Machine-learning estimates, not calculations

- hexagonal Nb2GaC(10-10)/tetragonal MgF2(110): estimated r2SCAN+rVV10 (remark: this method failed a lab check: work of separation) interfacial work of separation 0.82 J/m²
- hexagonal LiPd(10-10)/rhombohedral CsICl2(10-11): estimated r2SCAN+rVV10 (remark: this method failed a lab check: work of separation) interfacial work of separation 1.89 J/m²
- orthorhombic perovskite NaMgF3(101)/CsCl-type TlCl(100): estimated r2SCAN+rVV10 interfacial work of separation 0.32 J/m²
- rhombohedral KLuS2(0001)/monoclinic As2Te3(100): estimated r2SCAN+rVV10 interfacial work of separation 0.29 J/m²
- R-3m BaSiF6(10-10) on Fm-3m BaTe(100): estimated r2SCAN+rVV10 interfacial work of separation 0.37 J/m²
- hexagonal SrAg5(0001)/hexagonal WSe2(0001): estimated r2SCAN+rVV10 (remark: this method failed a lab check: work of separation) interfacial work of separation 0.8 J/m²
- orthorhombic TiGe2(111)/orthorhombic KO(110): estimated r2SCAN+rVV10 (remark: this method failed a lab check: work of separation) interfacial work of separation 0.69 J/m²
- Ru(0001) bonded to SrSnO3(001): estimated r2SCAN+rVV10 (remark: this method failed a lab check: a work of adhesion's change between two substrates) interfacial work of separation 2.18 J/m²